Values estimated by a neural network for materials that may not exist (not simulated directly).

Calculations on a Sn monovacancy in ZrSnO4 (I41/amd, no. 141) with ML-DFT-HSE06 (remark: further charges may be stable) yield a charge-state transition level (0/-) referenced to the VBM of 2.04 eV.

Calculations on N on the O site in Sc6TeO12 (R-3, no. 148) with ML-r²SCAN with HSE06 band edges (remark: further charges may be stable) yield a charge-state transition level (0/-) referenced to the VBM of 2.09 eV.